Y4N2Po3 (space group C2/m), (001) surface | ML-r2SCAN | ionization potential 4.81 eV
In2SSe2(100) surface (space group #109) | ML-r2SCAN+rVV10 | ionization potential 5.84 eV
BaAc2S4(110) surface (space group #122) | ML-r2SCAN+rVV10 | ionization potential 5.09 eV
KHg2F5 (space group P21/c), (010) surface | ML-r2SCAN | ionization potential 7.40 eV
Sr2Pb3O8(10-10) surface (space group #186) | ML-r2SCAN | ionization potential 5.84 eV
aluminum orthoniobate(010) surface (space group #65) | ML-r2SCAN | ionization potential 7.43 eV
Mg3WN4(100) surface (space group #5) | ML-r2SCAN | ionization potential 4.65 eV
BaSiO3 (space group P63/mmc), (11-22) surface | ML-r2SCAN | ionization potential 4.95 eV
RbRhS2(10-14) surface (space group #166) | ML-r2SCAN+rVV10 | ionization potential 3.69 eV
Tl4SnS4(110) surface (space group #216) | ML-r2SCAN | ionization potential 5.06 eV
Zn2Ti3O8(210) surface (space group #31) | ML-r2SCAN | ionization potential 7.38 eV
Li6Sn2(BO3)4(SO4) (space group #203), (110) facet | ML-r2SCAN | ionization potential 5.89 eV
CuIn3Se5(1-12) surface (space group #1) | ML-r2SCAN | ionization potential 5.49 eV
KAsF6 (space group R-3), (11-20) surface | ML-r2SCAN | ionization potential 10.11 eV
ZnCr4Hf(InO4)6(010) surface (space group #44) | ML-r2SCAN | ionization potential 7.38 eV
LiCuSe2(010) surface (space group #14) | ML-r2SCAN+rVV10 | ionization potential 4.94 eV
CaP2O4(100) surface (space group #135) | ML-r2SCAN | ionization potential 6.30 eV
HoBiS3 (space group Pnma), (101) surface | ML-r2SCAN+rVV10 (remark: 4f levels left out) | ionization potential 5.64 eV
Ca3N2 (space group Ia-3), (111) surface | ML-r2SCAN | ionization potential 2.33 eV
NaSrP(001) surface (space group #129) | ML-r2SCAN+rVV10 | ionization potential 2.54 eV
Y2TiTePb3O12 (space group P21/c), (11-1) surface | ML-r2SCAN | ionization potential 5.79 eV
Mg5Se4O(105) surface (space group #71) | ML-r2SCAN+rVV10 | ionization potential 5.34 eV
Zn5SiGeN22(010) surface (space group #15) | ML-r2SCAN+rVV10 | ionization potential 6.01 eV
Rb2Te2(10-10) surface (space group #189) | ML-r2SCAN | ionization potential 3.32 eV